Surrogate-model predictions

monoclinic ZrO2 in P21/c, complex of Ti replacing Zr and an interstitial Na atom; ML-HSE06 (remark: shallow levels aren't counted); transition level above valence band (+1/0): 3.39 eV
monoclinic HfO2 in P21/c, N on O's site next to a vacancy of Hf; surrogate HSE06 (remark: shallow levels aren't counted); transition level above valence band (-3/-5): 3.26 eV
diamond cubic Si, complex of O on a lattice site and an interstitial Na atom; estimated HSE06 (remark: shallow levels aren't counted); transition level above valence band (0/-1): 1.03 eV
rhombohedral perovskite LaAlO3, complex of Cd replacing La and an interstitial H atom; surrogate HSE06 (remark: shallow levels aren't counted); transition level above valence band (0/-2): 4.57 eV
monoclinic InGaZnO4 in P2/m, complex of As replacing Zn and a vacancy on the Zn sublattice, alloy in an ordered configuration; ML-predicted HSE06 (remark: shallow levels aren't counted); transition level above valence band (+1/0): 2.45 eV
bixbyite In2O3, complex of C replacing O and S replacing O; ML-estimated HSE06 (remark: shallow levels aren't counted); transition level above valence band (+4/+2): 1.99 eV
wurtzite AlN, complex of C replacing N and an interstitial Cr atom; estimated HSE06 (remark: shallow levels aren't counted); transition level above valence band (+3/+2): 0.14 eV
quartz-type GeO2, complex of S replacing O and an interstitial Cr atom; ML-HSE06 (remark: shallow levels aren't counted); transition level above valence band (+1/0): 4.03 eV